At the ML-DFT-r2SCAN level, Rh3Ni2La (space group P6/mmm) shows a Re εr at 633 nm wavelength of -12.8.
According to ML-DFT-r2SCAN, Zn3Pt4Mg2 (space group C2/m) has a Re εr at 633 nm wavelength of -8.4.
According to ML-r²SCAN+U, BaScMnO6F (space group R-3m) has a Re εr at 633 nm wavelength of 4.4.
At the ML-DFT-r2SCAN level, Ta6CN2 (space group P63/mmc) shows a Re εr at 633 nm wavelength of 5.5.
According to ML-DFT-r2SCAN, Ga2SrBaGe2 (space group P6_3/mmc) has a Re εr at 633 nm wavelength of 10.4.
According to ML-DFT-r2SCAN, Ca6Ni2Ag (space group Immm) has a Re εr at 633 nm wavelength of -7.7.
According to ML-DFT-r2SCAN, AuPd2Mg8 (space group C2/m) has a Re εr at 633 nm wavelength of -17.1.
At the ML-DFT-r2SCAN level, Ru2SrGeP (space group I4mm) shows a Re εr at 633 nm wavelength of 6.5.
According to ML-r²SCAN+rVV10, CaBaSb (space group I4/mmm) has a Re εr at 633 nm wavelength of 10.0.
According to ML-DFT-r2SCAN, U2ZrB2 (space group P2_1/m) has a Re εr at 633 nm wavelength of -1.1.
According to ML-DFT-r2SCAN, Sn3MgSr4 (space group I4/mcm) has a Re εr at 633 nm wavelength of 11.3.
According to ML-DFT-r2SCAN, NbFeLiGa (space group F-43m) has a Re εr at 633 nm wavelength of 10.2.
At the ML-DFT-r2SCAN level, Cu4Ba3Si2 (space group C2/m) shows a Re εr at 633 nm wavelength of -2.3.
At the ML-DFT-r2SCAN level, Ru5NbZn4 (space group P3_121) shows a Re εr at 633 nm wavelength of 4.6.
According to ML-DFT-r2SCAN, CoZn2Ga (space group Cmmm) has a Re εr at 633 nm wavelength of 6.2.
At the ML-DFT-r2SCAN level, Zr3NiO (space group Cmcm) shows a Re εr at 633 nm wavelength of 0.0.
At the ML-DFT-r2SCAN level, Y2MgNi4Ge3 (space group P-4m2) shows a Re εr at 633 nm wavelength of -2.9.
According to ML-DFT-r2SCAN, Mg2Hf (space group Imma) has a Re εr at 633 nm wavelength of -3.5.
According to ML-DFT-r2SCAN, Ga3Cu2Mn2 (space group Cmcm) has a Re εr at 633 nm wavelength of -0.6.
At the ML-DFT-r2SCAN level, ordered YGe0.5Sn1.5 (space group Fmmm) shows a Re εr at 633 nm wavelength of -7.9.
At the ML-DFT-r2SCAN level, Y4NiPt3 (space group Pmmm) shows a Re εr at 633 nm wavelength of -3.9.
According to ML-DFT-r2SCAN, SrIrInGa (space group P4/mmm) has a Re εr at 633 nm wavelength of -2.5.
According to ML-DFT-r2SCAN, Pt9YCa2 (space group R-3m) has a Re εr at 633 nm wavelength of -9.1.
According to ML-DFT-r2SCAN, AsSrZn6 (space group P4/mmm) has a Re εr at 633 nm wavelength of -5.6.
At the ML-DFT-r2SCAN level, RhRuZrMg (space group F-43m) shows a Re εr at 633 nm wavelength of 0.0.
According to ML-DFT-r2SCAN, AlNbB4 (space group Cmmm) has a Re εr at 633 nm wavelength of 4.6.
At the ML-DFT-r2SCAN level, Rh3CoIn7Sc3 (space group C2/m) shows a Re εr at 633 nm wavelength of 0.9.
According to ML-DFT-r2SCAN, Ru4MnCrSi2 (space group R-3m) has a Re εr at 633 nm wavelength of 16.5.
According to ML-DFT-r2SCAN, VMnLa2S6 (space group P2_1/c) has a Re εr at 633 nm wavelength of 8.2.
According to ML-DFT-r2SCAN, Pd6RhNb2 (space group C2/m) has a Re εr at 633 nm wavelength of 2.8.
At the ML-DFT-r2SCAN level, Pt5Rh2Ni2 (space group P-1) shows a Re εr at 633 nm wavelength of -21.6.
At the ML-DFT-r2SCAN level, Al6VZr (space group P4/mmm) shows a Re εr at 633 nm wavelength of 13.1.